Li4Zn2GaCu (Cmm2) / ML-r2SCAN / resistivity at 300 K 9.2 μΩ cm
orthorhombic Lu$_{3}$GaCo$_{2}$ (No. 71) / ML-r2SCAN / resistivity at 300 K 35.5 μΩ cm
orthorhombic Sr$_{3}$MgZn$_{3}$ (No. 63) / ML-r2SCAN / resistivity at 300 K 54 μΩ cm
HfAs2Si2 (I4/mmm) / ML-PBEsol+SOC / resistivity at 300 K 22.9 μΩ cm
tetragonal Sr$_{2}$CaMg$_{5}$ (No. 139) / ML-PBEsol+SOC / resistivity at 300 K 20.5 μΩ cm
tetragonal AlCu$_{3}$Sn$_{2}$ (No. 86) / ML-PBEsol+SOC / resistivity at 300 K 12.6 μΩ cm
trigonal ScHf$_{2}$N$_{3}$ (No. 164) / ML-PBEsol / resistivity at 300 K 11.4 μΩ cm
Y4P2Br3 (P-3m1) / ML-r2SCAN / resistivity at 300 K 60 μΩ cm
orthorhombic YFe$_{4}$Ge$_{2}$ (No. 58) / ML-r2SCAN / resistivity at 300 K 44.8 μΩ cm
tetragonal ZrCuGeAs (No. 129) / ML-r2SCAN / resistivity at 300 K 18.2 μΩ cm
LaRhIn4Si2 (P4/mmm) / ML-r2SCAN / resistivity at 300 K 33.0 μΩ cm
tetragonal GdCuAs$_{2}$ (No. 129) / ML-PBEsol / resistivity at 300 K 21.3 μΩ cm